Formula, Symmetry, Theory, vm [km s⁻¹]
Ba2La2In3, No. 166, ML-r2SCAN, 1.62
KCoW2O8, P-1, ML-r2SCAN, 2.44
InCa14Fe, P4/mmm, ML-r2SCAN, 2.63
BaCd4S5, No. 71, ML-r2SCAN+rVV10, 2.53
ErMg12TlAg2, No. 187, ML-r2SCAN, 2.66
Sr6LiCa3Bi7As10, No. 123, ML-r2SCAN+rVV10, 2.22
Mg8Zr3Al3Cu4, No. 44, ML-r2SCAN, 3.63
Li8Hf2TaCO12, No. 2, ML-r2SCAN, 3.79
Ga4Ti2N, No. 227, ML-r2SCAN, 3.66
SrMg2Ni9, No. 166, ML-r2SCAN, 3.42
Zn2Ga2Ge2O9, No. 2, ML-r2SCAN, 3.57
C8H8Al2F4, No. 14, ML-r2SCAN+rVV10, 2.38
LaIrGe, No. 109, ML-r2SCAN, 1.86
Ba2In2Fe9Ag3Sn4, P-4m2, ML-r2SCAN, 2.24
Ti2Rh3Pt3, No. 47, ML-r2SCAN, 3.53
TiV2Fe, No. 71, ML-r2SCAN, 4.26